Surrogate-model predictions

Pt migration by the interstitial mechanism in Si3N4 [P63/m] (β-phase, charge +2) was studied in ML-DFT-HSE06, where its migration barrier equals 0.74 eV.
The (Zr$_\text{Hf}$–Cd$_\text{Hf}$) defect complex in ferroelectric orthorhombic hafnium oxide was studied in ML-DFT-HSE06 (remark: shallow levels aren't counted), where its transition level above valence band (+2/+1) equals 0.32 eV.
Migration of the Ni$_\text{Ta}$–Vac$_\text{Ta}$ pair in rock-salt tantalum carbide [Fm$\bar{3}$m, No. 225] was studied in ML-estimated DFT-r2SCAN, where its migration barrier equals 4.08 eV.
The (Vac$_\text{In}$–Sc$_\text{Ga}$) defect complex in IGZO [P2/m, No. 10] (an ordered alloy) was studied in surrogate DFT-HSE06 (remark: shallow levels aren't counted), where its transition level below conduction band (-2/-3) equals 1.49 eV.
The complex formed by the vanadium interstitial and the F interstitial in CuAu-I ordered In$_{0.5}$Ga$_{0.5}$As [P$\bar{4}$m2, No. 115] (an ordered alloy) was studied in ML-predicted DFT-HSE06, where its binding energy (positive if they attract) (Fermi level at the conduction band's bottom) equals 0.71 eV.
The (Co$_\text{i}$–Nb$_\text{B}$) defect complex in c-boron nitride was studied in ML-estimated DFT-HSE06, where its binding energy (positive if they attract) (Nb_B(+2) + Co_i(+2) → Nb_B–Co_i(+4)) equals -1.92 eV.
The (Vac$_\text{Ga}$–C$_\text{O}$) defect complex in beta-gallium oxide [C2/m, No. 12] was studied in ML-DFT-HSE06, where its binding energy (positive if they attract) (Fermi level at the host's own trapped hole's level) equals 6.51 eV.
Within ML-estimated DFT-HSE06, the (Zn$_\text{i}$–C$_\text{Zn}$) defect complex in wurtzite zinc oxide (remark: shallow levels aren't counted) is found to have a transition level above valence band (+2/+1) of 2.19 eV.
Within ML-DFT-r2SCAN, migration of the C$_\text{P}$–Vac$_\text{P}$ pair in zinc-blende gallium phosphide [F$\bar{4}$3m, No. 216] (charge state -2) is found to have a migration barrier of 2.68 eV.
Pd$_\text{i}$ migration in wurtzite aluminum nitride [P6$_3$mc, No. 186] (charge state +2) was studied in ML-DFT-r2SCAN, where its migration barrier equals 1.53 eV.
The (Mg$_\text{Si}$–Mg$_\text{Si}$) defect complex in zirconium silicate [I4$_1$/amd, No. 141] was studied in surrogate DFT-HSE06, where its binding energy (positive if they attract) (Mg_Si(-2) + Mg_Si(-1) → Mg_Si–Mg_Si(-3)) equals -0.08 eV.
Within surrogate DFT-r2SCAN, S$_\text{i}$ migration in α-quartz silica [P3$_2$21, No. 154] (charge state +1) is found to have a migration barrier of 0.82 eV.
The (H$_\text{i}$–Sn$_\text{Al}$) defect complex in theta-alumina was studied in estimated DFT-HSE06, where its binding energy (positive if they attract) (Sn_Al(+1) + H_i(-1) → Sn_Al–H_i(0)) equals 1.57 eV.
Within ML-DFT-HSE06, migration of the Cu$_\text{Be}$–Vac$_\text{Be}$ pair in wurtzite beryllium oxide [P6$_3$mc, No. 186] (charge state -1) is found to have a migration barrier of 1.91 eV.
The (C$_\text{i}$–Sc$_\text{Ge}$) defect complex in α-quartz germanium dioxide [P3$_1$21, No. 152] was studied in estimated DFT-HSE06, where its binding energy (positive if they attract) (Sc_Ge(0) + C_i(+2) → Sc_Ge–C_i(+2)) equals 1.36 eV.
Within ML-predicted DFT-HSE06, the (Se$_\text{Si}$–Sb$_\text{Si}$) defect complex in diamond cubic silicon [Fd$\bar{3}$m, No. 227] (remark: shallow levels aren't counted) is found to have a transition level above valence band (+2/+1) of 0.02 eV.
Within surrogate DFT-HSE06, a vacancy of Si next to interstitial N in zinc-blende SiGe [F-43m] (an ordered alloy) (remark: shallow levels aren't counted) is found to have a transition level below conduction band (0/-1) of 0.64 eV.
Within ML-estimated DFT-HSE06, the (K$_\text{i}$–O$_\text{C}$) defect complex in 4H-silicon carbide is found to have a binding energy (positive if they attract) (O_C(+2) + K_i(+1) → O_C–K_i(+3)) of -0.85 eV.
Within surrogate DFT-HSE06, the (Ba$_\text{Zr}$–As$_\text{Zr}$) defect complex in monoclinic zirconia [P2$_1$/c, No. 14] is found to have a binding energy (positive if they attract) (As_Zr(-1) + Ba_Zr(-2) → As_Zr–Ba_Zr(-3)) of 0.24 eV.
The (Fe$_\text{i}$–Mn$_\text{Al}$) defect complex in rhombohedral lanthanum aluminate [R$\bar{3}$c, No. 167] was studied in ML-DFT-HSE06, where its binding energy (positive if they attract) (Mn_Al(-1) + Fe_i(+1) → Mn_Al–Fe_i(0)) equals 0.74 eV.
Migration of the Sn$_\text{Ge}$–Vac$_\text{Ge}$ pair in diamond-cubic germanium [Fd$\bar{3}$m, No. 227] (charge state +1) was studied in ML-estimated DFT-r2SCAN, where its migration barrier equals 1.14 eV.
The (P$_\text{Mg}$–B$_\text{Mg}$) defect complex in periclase (magnesium oxide) was studied in ML-DFT-HSE06, where its binding energy (positive if they attract) (between neutral defects) equals 3.12 eV.
The (Cl$_\text{i}$–Ta$_\text{Ti}$) defect complex in rutile titanium dioxide [P4$_2$/mnm, No. 136] was studied in ML-predicted DFT-HSE06, where its binding energy (positive if they attract) (Ta_Ti(+1) + Cl_i(-1) → Ta_Ti–Cl_i(0)) equals 0.13 eV.
Migration of the P$_\text{In}$–Vac$_\text{In}$ pair in bixbyite indium oxide [Ia$\bar{3}$, No. 206] (charge state -1) was studied in ML-estimated DFT-r2SCAN, where its migration barrier equals 2.71 eV.